Machine-learning estimates, not calculations

compound; symmetry; system; method; result
monoclinic gallium oxide; -; Si(Ga)-Li(i) complex; estimated hybrid DFT (HSE06); Eb for Si(Ga)^• + Li(i)^• ⇌ (Si(Ga)-Li(i))^•• (positive = bound) -0.36 eV
cubic BN (boron nitride); F-43m; Si(B)-Cr(i) complex; ML-predicted hybrid DFT (HSE06); Eb for neutral defects (positive = bound) 2.37 eV
diamond (carbon); -; Re(C)-Ni(i) complex; surrogate hybrid DFT (HSE06); Eb for Re(C)^• + Ni(i)^• ⇌ (Re(C)-Ni(i))^•• (positive = bound) 1.47 eV
α-quartz silica; -; Ag(Si)-Hf(Si) complex; ML-estimated hybrid DFT (HSE06); Eb for Ag(Si)^• + Hf(Si)^× ⇌ (Ag(Si)-Hf(Si))^• (positive = bound) 0.71 eV
B1 magnesium oxide; -; Ca(Mg)-Va(Mg) complex; ML-estimated hybrid DFT (HSE06); Eb for Ca(Mg)^× + Va(Mg)^× ⇌ (Ca(Mg)-Va(Mg))^× (positive = bound) 0.65 eV
wurtzite gallium nitride; P63mc; Sn(Ga)-K(i) complex; estimated hybrid DFT (HSE06); Eb for Sn(Ga)^• + K(i)^• ⇌ (Sn(Ga)-K(i))^•• (positive = bound) -0.45 eV
monoclinic zirconia; P21/c; I(O)-Te(O) complex; ML-predicted hybrid DFT (HSE06); Eb for I(O)^• + Te(O)^× ⇌ (I(O)-Te(O))^• (positive = bound) 0.6 eV
wurtzite aluminum nitride; P63mc; Ag(Al)-P(N) complex; ML-estimated hybrid DFT (HSE06); Eb for Ag(Al)^× + P(N)^× ⇌ (Ag(Al)-P(N))^× (positive = bound) 1.94 eV
4H-SiC; P63mc; Sc on Si's site next to interstitial Si; ML-estimated hybrid DFT (HSE06); Eb for Sc(Si)′ + Si(i)^• ⇌ (Sc(Si)-Si(i))^× (positive = bound) 1.1 eV
bixbyite indium oxide; Ia-3; C(In)-Ga(In) complex; ML-hybrid DFT (HSE06); Eb for neutral defects (positive = bound) 0.33 eV
C-type scandium oxide; -; Nb(Sc)-H(i) complex; estimated hybrid DFT (HSE06); Eb for neutral defects (positive = bound) 2.91 eV
tetragonal SrTiO3; I4/mcm; Al on Sr's site next to interstitial Ni; surrogate hybrid DFT (HSE06); Eb for Al(Sr)^• + Ni(i)^• ⇌ (Al(Sr)-Ni(i))^•• (positive = bound) 0.52 eV
monoclinic InGaZnO4 (IGZO); P2/m; Mg(Zn)-S(O) complex, ordered arrangement of the alloy atoms; estimated hybrid DFT (HSE06); Eb for Mg(Zn)^× + S(O)^× ⇌ (Mg(Zn)-S(O))^× (positive = bound) -0.2 eV
wurtzite ZnO; P63mc; As on O's site next to a vacancy of O; ML-estimated hybrid DFT (HSE06); Eb for As(O)′ + Va(O)^× ⇌ (As(O)-Va(O))′ (positive = bound) 0.53 eV
zinc-blende gallium arsenide; -; Cl(As)-N(As) complex; ML-hybrid DFT (HSE06); Eb for Cl(As)^•• + N(As)^× ⇌ (Cl(As)-N(As))^•• (positive = bound) 0.16 eV
germanium-I; -; substitutional vanadium neighboring a native Ge interstitial; ML-estimated hybrid DFT (HSE06); Eb for neutral defects (positive = bound) 1.96 eV